* Au1 Cr1 S3 Sn1 (space group P-3m1): ML-r²SCAN hole mass 0.7 m_e
* KAg2BiCl6 (space group R3): ML-r2SCAN+rVV10 hole mass 2.1 m_e
* Rb3Ta3Zn2GeS11 (space group P-1): ML-r²SCAN hole mass 4 m_e
* Na3La2ScSe6 (space group C2/m): ML-r2SCAN+rVV10 hole mass 1.0 m_e
* Ge2 O7 Sc1 Y1 (space group P42/nmc): ML-r²SCAN hole mass 3 m_e
* Br1 H4 N3 O4 Si6 (space group P21): ML-r2SCAN+rVV10 hole mass 4 m_e
* Rb2VCl4F2 (space group C2/m): ML-r2SCAN+U hole mass 10 m_e
* Br6 Cl6 Cs5 Rb5 Tl2 (space group P-1): ML-r2SCAN+rVV10 hole mass 8 m_e